Machine-learning estimates, not calculations

Formula & Functional & Remark & Work of separation [J/m²] \\
\hline
SrMoO$_3$(110) (cubic perovskite structure)/La(111) interface & ML-estimated r²SCAN+rVV10 & this method has passed no lab check, and failed one on pairs that react & 2.57 \\
BaO(001) (rock salt structure)/Cr(110) interface & ML-estimated r²SCAN+rVV10 & this method failed a lab check: a work of adhesion's change between two substrates & 1.03 \\
film of Co(10-10) (P6$_3$/mmc) on PtSn(10-10) (P6$_3$/mmc) & ML-estimated r²SCAN+rVV10 & - & 2.79 \\
film of AcH$_2$(110) (Fm-3m) on NaInSe$_2$(10-14) (R-3m) & ML-estimated r²SCAN+rVV10 & this method failed a lab check: work of separation & 1.4 \\
film of Sr$_2$Nb$_5$O$_9$(001) (P4/mmm) on CdSiAs$_2$(110) (I-42d) & ML-estimated r²SCAN+rVV10 & this method failed a lab check: work of separation & 1.08 \\
film of NiSi$_2$(111) (Fm-3m) on ZnF$_2$(100) (P4$_2$/mnm) & ML-estimated r²SCAN+rVV10 & this method failed a lab check: work of separation & 0.92 \\
film of CuInS$_2$(110) (I-42d) on MgF$_2$(100) (P4$_2$/mnm) & ML-estimated r²SCAN+rVV10 & - & 0.25 \\
film of YZn(110) (Pm-3m) on SrHg(110) (Pm-3m) & ML-estimated r²SCAN+rVV10 & - & 1.56 \\
P4/mmm TaRu(101) on I-42d AgGaTe2(110) & ML-estimated r²SCAN+rVV10 & this method failed a lab check: work of separation & 2.08 \\
film of ThRh$_3$(111) (Pm-3m) on PbS(100) (Fm-3m) & ML-estimated r²SCAN+rVV10 & this method failed a lab check: work of separation & 2.13 \\
Sr-terminated SrZrO$_3$(010) (orthorhombic perovskite structure)/Ag(111) interface & ML-estimated r²SCAN+rVV10 & this method failed a lab check: a work of adhesion's change between two substrates & 0.75 \\
film of Li(111) (Im-3m) on ScSb(100) (Fm-3m) & ML-estimated r²SCAN+rVV10 & - & 1.3 \\